Estimates, from a fitted model

The ML-estimated band-gap energy of Ge$_{0.9}$Ca$_{0.1}$Se at room temperature is 1.0 eV.

Ba$_{7}$Zn$_{3}$As$_{8}$Mn$_{2}$ is associated with an ML-estimated phonon thermal conductivity of 1.3 W/(m K).

SrHgSnSe$_{4}$ features an ML-estimated band gap of 2.08 eV.

Room-temperature ML-estimated band gap of Nd$_{3}$Tl$_{3}$Pd$_{2}$Se$_{10}$: 0.99 eV

For the model, Zn0.96Nb0.04O gets an ML-estimated band gap of 2.90 electron-volts.

SrAl2Ge2O8 (ML-estimated formation enthalpy per atom: -2.85 eV/atom)

By comparison, the ML-estimated Poissons ratio of CuFSe is 0.42.

Lab notebook, p. 12: Ti15Ir2S15, ML-estimated Debye temperature = 510 K

orthorhombic TlZnBr$_{3}$ (C222$_{1}$) possesses an ML-estimated band gap of 3.99 eV.

The ML-estimated microhardness of Ce3PtO8 (Fm-3m), for what it's worth, is 8.6 GPa.

Quick answer: BaFe$_{1.99}$Mn$_{0.01}$As$_{2}$ has a room-temperature ML-estimated transverse sound speed of 2.49 km/s.

Assume the ML-estimated band-gap energy of Tl3SbSe3 [R3m] is 1.84 eV.

The standard ML-estimated fundamental gap of NaI0.1Br0.9 is 6.40 electronvolts.

Sr0.99Co0.01O2H2 possesses an ML-estimated stiffness coefficient C13 of 10 GPa.

For Sr0.4Ca0.6AgSb, the room-temperature ML-estimated bandgap is 0.69 electron volts.

The ML-estimated point of fusion of Cs3EuI6 is roughly 816 kelvins.